Estimated by a model fitted to DFT

We ran surrogate r2SCAN meta-GGA on migration of the O_C–V_C pair in 3C-silicon carbide in #216 (charge state -1) and found that its migration barrier is 3.73 eV.
When interstitial Cr (Crᵢ) diffusion in bulk 2H-tungsten diselenide in #194 (charge state +3) is calculated with estimated r2SCAN meta-GGA, the migration barrier is 1.3 eV.
When interstitial Mn (Mnᵢ) diffusion in polar orthorhombic hafnia in #29 (charge state +2) is calculated with ML-predicted r2SCAN meta-GGA, the migration barrier is 2.76 eV.
We ran ML-estimated r2SCAN meta-GGA on Ge migration by the interstitial mechanism in ZrSiO4 in I41/amd (zircon-type, charge 0) and found that its migration barrier is 0.38 eV.
When migration of the Fe_C–V_C pair in diamond-cubic carbon in #227 (charge state 0) is calculated with surrogate r2SCAN meta-GGA, the migration barrier is 8.14 eV.
When interstitial Nb (Nbᵢ) diffusion in θ-aluminum oxide in #12 (charge state +1) is calculated with ML-HSE06 hybrid DFT, the migration barrier is 0.77 eV.
We ran ML-r2SCAN meta-GGA on interstitial Be (Beᵢ) diffusion in zinc-blende ZnSe in #216 (charge state +2) and found that its migration barrier is 0.71 eV.
We ran surrogate r2SCAN meta-GGA on N migration by the interstitial mechanism in LaAlO3 in R-3c (rhombohedral, charge +3) and found that its migration barrier is 1.04 eV.
When interstitial C (Cᵢ) diffusion in orthorhombic disilicon dinitride oxide in #36 (charge state +2) is calculated with surrogate HSE06 hybrid DFT, the migration barrier is 1.48 eV.
When interstitial Ta (Taᵢ) diffusion in zinc-blende boron arsenide in #216 (charge state +2) is calculated with ML-predicted r2SCAN meta-GGA, the migration barrier is 2.82 eV.
When migration of the Ta_Sc–V_Sc pair in bixbyite scandia in #206 (charge state -1) is calculated with ML-r2SCAN meta-GGA, the migration barrier is 3.49 eV.
When interstitial Cl (Clᵢ) diffusion in diamond-cubic silicon in #227 (charge state -1) is calculated with ML-predicted r2SCAN meta-GGA, the migration barrier is 1.14 eV.
We ran ML-estimated HSE06 hybrid DFT on Zr migration by the interstitial mechanism in Y3Al5O12 in Ia-3d (garnet, charge +2) and found that its migration barrier is 1.32 eV.
We ran surrogate HSE06 hybrid DFT on interstitial Pt (Ptᵢ) diffusion in α-quartz germania in #152 (charge state +1) and found that its migration barrier is 0.75 eV.
We ran estimated r2SCAN meta-GGA on interstitial Fe (Feᵢ) diffusion in rutile stannic oxide in #136 (charge state 0) and found that its migration barrier is 0.4 eV.
We ran ML-predicted r2SCAN meta-GGA on N migration by the interstitial mechanism in In2O3 in Ia-3 (bixbyite, charge -3) and found that its migration barrier is 2.03 eV.